Estimated by a model fitted to DFT

When Pnma Sb2S3(100) on F-43m AlAs(110) is calculated with ML-r2SCAN+rVV10, the ideal work of separation is 0.5 J/m².
When HfO2(100) (polar orthorhombic hafnia type) with a Sb(0001) overlayer is calculated with ML-r2SCAN+rVV10 (remark: this method failed a lab check: a work of adhesion's change between two substrates), the ideal work of separation is 0.4 J/m².
When orthorhombic RuB2(001) on top of cubic RbBr(100) is calculated with ML-r2SCAN+rVV10 (remark: this method failed a lab check: work of separation), the ideal work of separation is 0.7 J/m².
We ran ML-r2SCAN+rVV10 on Fddd TiGe2(111) on P4/nmm PbClF(001) (remark: this method failed a lab check: work of separation) and found that its ideal work of separation is 0.3 J/m².
When hexagonal Nb2AlC(0001) on top of ilmenite-type CaSnO3(0001) is calculated with ML-r2SCAN+rVV10 (remark: this method failed a lab check: work of separation), the ideal work of separation is 2.1 J/m².
We ran ML-r2SCAN+rVV10 on body-centered cubic W(110) on top of trigonal BaMg2Bi2(10-11) (remark: this method failed a lab check: work of separation) and found that its ideal work of separation is 1.6 J/m².
When α-MoB-type WB(110) with a Sr(111) overlayer is calculated with ML-r2SCAN+rVV10 (remark: this method has passed no lab check, and failed one on pairs that react), the ideal work of separation is 2.1 J/m².
We ran ML-r2SCAN+rVV10 on cubic AgBr(111) on top of hexagonal CaIn2P2(0001) and found that its ideal work of separation is 1 J/m².
We ran ML-r2SCAN+rVV10 on P4/mmm TiAl(001) on P63mc BeO(11-20) (remark: this method failed a lab check: work of separation) and found that its ideal work of separation is 1.4 J/m².
When C2/c Ta2O5(111) on P2/c InTaO4(010) is calculated with ML-r2SCAN+rVV10, the ideal work of separation is 1.3 J/m².
We ran ML-r2SCAN+rVV10 on TaN(10-10) [P-6m2] on top of hexagonal NbN(10-12) and found that its ideal work of separation is 3.5 J/m².
When C(001) (diamond type) with a Ru(0001) overlayer is calculated with ML-r2SCAN+rVV10 (remark: this method failed its lab check), the ideal work of separation is 4 J/m².
When orthorhombic Ni2Si(100) on top of A15 W(100) is calculated with ML-r2SCAN+rVV10, the ideal work of separation is 5.3 J/m².
When B2 SmRh(100) on top of tetragonal BaWO4(001) is calculated with ML-r2SCAN+rVV10 (remark: this method failed a lab check: work of separation), the ideal work of separation is 1.4 J/m².
When orthorhombic NdBO3(101) on top of cubic In2O3(100) is calculated with ML-r2SCAN+rVV10, the ideal work of separation is 1.6 J/m².
When Pm-3m TiRe(110) on I41/a CaZnF4(001) is calculated with ML-r2SCAN+rVV10 (remark: this method failed a lab check: work of separation), the ideal work of separation is 1.5 J/m².
When I-42d CuAlSe2(110) on R-3m RbSmO2(10-14) is calculated with ML-r2SCAN+rVV10, the ideal work of separation is 0.9 J/m².
We ran ML-r2SCAN+rVV10 on Fd-3m LaRh2(111) on Fd-3m PrPt2(111) and found that its ideal work of separation is 3.8 J/m².
We ran ML-r2SCAN+rVV10 on orthorhombic VB(010) on top of tetragonal Nd2O2Te(103) (remark: this method failed a lab check: work of separation) and found that its ideal work of separation is 2 J/m².
When marcasite-type NiSb2(010) on top of tetragonal AgAuF4(110) is calculated with ML-r2SCAN+rVV10 (remark: this method failed a lab check: work of separation), the ideal work of separation is 0.9 J/m².
We ran ML-r2SCAN+rVV10 on scheelite-type CaMoO4(001) with a Hf(0001) overlayer (remark: this method failed a lab check: a work of adhesion's change between two substrates) and found that its ideal work of separation is 2.9 J/m².
When Fm-3m KBr(100) on P21212 As2SO6(001) is calculated with ML-r2SCAN+rVV10, the ideal work of separation is 0.3 J/m².
We ran ML-r2SCAN+rVV10 on cubic CdTe(111)A on top of tetragonal LaCuOS(101) and found that its ideal work of separation is 0.7 J/m².
We ran ML-r2SCAN+rVV10 on cubic Ge(111) on top of rhombohedral RbYS2(11-20) and found that its ideal work of separation is 1 J/m².
When cubic YPd3(100) on top of hexagonal CuScO2(11-20) is calculated with ML-r2SCAN+rVV10 (remark: this method failed a lab check: work of separation), the ideal work of separation is 2 J/m².
When hexagonal MnBi(10-10) on top of rhombohedral Al2O3(0001) is calculated with ML-r2SCAN+rVV10 (remark: this method failed a lab check: work of separation), the ideal work of separation is 0.5 J/m².
When orthorhombic perovskite YScO3(001) on top of orthorhombic perovskite NdGaO3(001) is calculated with ML-r2SCAN+rVV10, the ideal work of separation is 3.2 J/m².
We ran ML-r2SCAN+rVV10 on body-centered cubic Na(110) on top of antifluorite Ir2P(111) and found that its ideal work of separation is 1.8 J/m².
When zircon-type YVO4(100) with a Ni(001) overlayer is calculated with ML-r2SCAN+rVV10 (remark: this method failed a lab check: a work of adhesion's change between two substrates), the ideal work of separation is 1.2 J/m².
When Fm-3m LaP(100) on Pnma SrCaGe(100) is calculated with ML-r2SCAN+rVV10, the ideal work of separation is 0.8 J/m².
We ran ML-r2SCAN+rVV10 on tetragonal ZrAl3(001) on top of tetragonal PrOI(001) (remark: this method failed a lab check: work of separation) and found that its ideal work of separation is 0.5 J/m².
We ran ML-r2SCAN+rVV10 on SiC(110) [F-43m] on top of rhombohedral TlSbTe2(0001) and found that its ideal work of separation is 0.8 J/m².